At the ML-r2SCAN+U and HSE06 level, monoclinic strontium nickel molybdate (Sr2NiMoO6) (C2/m) shows a static relative permittivity of 21.
At the ML-r2SCAN and r2SCAN+rVV10 level, hexagonal CeNa2Cs2S4 (P6_3/mmc) shows a static relative permittivity of 10.
At the ML-r2SCAN and r2SCAN+rVV10 level, monoclinic MgSrBeSbAs (Pc) shows a static relative permittivity of 14.
According to ML-r2SCAN+U and PBEsol+U, orthorhombic Ag7In5Ba6Te12Se5 (Cmc2_1) has a static relative permittivity of 16.
At the ML-r2SCAN+U and PBEsol+U level, tetragonal TeSb2O4 (P4_2/m) shows a static relative permittivity of 16.
At the ML-r2SCAN level, monoclinic PrHF10Bi2 (P2_1/m) shows a static relative permittivity of 16.
According to ML-r2SCANh, BaLaInO4 (Pca21) has a static relative permittivity of 20.
At the ML-PBEsol+U level, rhombohedral Sr2BN2Br (R-3m) shows a static relative permittivity of 8.
At the ML-r2SCAN+U level, monoclinic Cu3NaGe2O6 (C2/m) shows a static relative permittivity of 9.
According to ML-r2SCAN, monoclinic Sc2As2S6 (P2_1/c) has a static relative permittivity of 15.
According to ML-r2SCAN+U and HSE06, BaNiFeF7 (Cc) has a static relative permittivity of 9.
According to ML-r2SCAN and HSE06, monoclinic W4Bi2O15 (P2_1/c) has a static relative permittivity of 30.
According to ML-r2SCAN+U and HSE06, orthorhombic Ba5RaO12 (C222) has a static relative permittivity of 17.
According to ML-r2SCAN, rhombohedral Ca3PoO6 (R-3) has a static relative permittivity of 10.
According to ML-r2SCAN and r2SCAN+rVV10, cubic YIn7P8 (F-43m) has a static relative permittivity of 12.
At the ML-r2SCAN level, monoclinic AlCsS2 (C2/c) shows a static relative permittivity of 7.